Estimated by a model fitted to DFT

Crystal; Space group; Case; Theory; Result
monoclinic HZO (HfZrO4); Pc; (La_Hf–Si_O) defect complex, an ordered alloy; estimated HSE; binding energy (positive if they attract) (La_Hf(-1) + Si_O(0) → La_Hf–Si_O(-1)) 0.53 eV
A-type lanthanum oxide; -; (C_O–Cd_La) defect complex; ML-HSE; binding energy (positive if they attract) (between neutral defects) 3.48 eV